GaZnZr4(321) in #97
functional: ML-RPBE
DFT-RPBE adsorption energy E_ads of H: -0.95 eV